Surrogate-model predictions for real and hypothetical materials

We ran ML-DFT-r2SCAN on trigonal Al2ScSr10O7 (space group P-3m1) and found that its formation energy from the elements is -2.16 eV per atom.

We ran ML-DFT-HSE06 on monoclinic CaSiLiTaO6 (space group Pc) and found that its formation energy from the elements is -2.91 eV per atom.

When hexagonal In2Al3CrY3 (space group P-62m) is calculated with ML-DFT-r2SCAN, the formation energy from the elements is -0.48 eV per atom.

We ran ML-r2SCAN+rVV10 on SrGe2F6 (space group C2/m) and found that its formation energy from the elements is -2.90 eV per atom.